Calculated results with some random noise added

At the approximate HSE06 level, substitutional P on the Te sublattice paired with the Zn vacancy in sphalerite ZnTe (remark: P_Te–v_Zn can rearrange into a lower defect) shows a transition level above valence band (-2/-3) of 2.37 eV. According to approximate HSE06, interstitial H as a nearest neighbour of one F atom in an interstitial position in alpha-quartz SiO2 has a +1/0 ionization level above the VBM of -0.21 eV. At the approximate HSE06 level, F on O's site next to interstitial H in monoclinic HfO2 (P21/c) shows a location of ε(0/-2) above the valence band edge of 5.68 eV. At the approximate HSE06 level, a complex of Ca substituting for Al and Li replacing an Al atom in wurtzite AlN shows a -2/-3 ionization level above the VBM of 2.25 eV. At the approximate HSE06 level, a nearest-neighbor pair of a Mg_Zr substitution and Cl in place of one O atom in monoclinic ZrO2 shows a -1/-2 charge-state transition energy above the VBM of 5.29 eV. At the approximate HSE06 level, B on Ga's site next to interstitial Ga in wurtzite GaN (P63mc) (remark: the host may rearrange around B_Ga–Ga_i(-1)) shows a 0/-1 charge-state transition energy above the VBM of 3.07 eV. According to approximate HSE06, Ga occupying one In site immediately neighbouring Mo at a site normally held by In in bixbyite In2O3 (Ia-3) has a E(+3/+2) − E_VBM of 1.42 eV. At the approximate HSE06 level, the first-neighbour pair formed by the Al_Si substitutional defect and the Al-on-Si substitution in Si2N2O (Cmc21) shows a transition level above valence band (0/-1) of 0.84 eV. At the approximate HSE06 level, the first-neighbour pair formed by substitutional Na on the Zn site and a vacant Zn site in wurtzite ZnO (P63mc) shows a thermodynamic charge transition level (-2/-3) from the valence band of 2.16 eV. According to approximate HSE06, C on O's site next to Sr on Hf's site in Hf0.5Zr0.5O2 in hafnia's polar orthorhombic form, with Hf and Zr in alternate (001) planes has a ε(0/-1) referenced to the valence band edge of 2.95 eV. According to approximate HSE06, an extra O atom between lattice sites adjacent to substitutional Zr on the Ga site in monoclinic Ga2O3 has a +1/-1 ionization level above the VBM of 2.38 eV. According to approximate HSE06, a Zn_Al substitution beside a Ca atom occupying an Al site in sapphire (Al2O3) has a transition level above valence band (0/-1) of 1.17 eV. According to approximate HSE06, a vacancy on the O site in ZrSiO4 (I41/amd) has a +2/0 level, VBM-referenced of 3.73 eV. At the approximate HSE06 level, the nearest-neighbour configuration of S on the Si sublattice and the Ga_Si substitutional defect in silicon shows a transition level above valence band (+1/0) of 0.84 eV. At the approximate HSE06 level, a single Ga atom replacing Si and one F atom in an interstitial position side by side in 4H-SiC shows a 0/-2 ionization level above the VBM of 1.39 eV.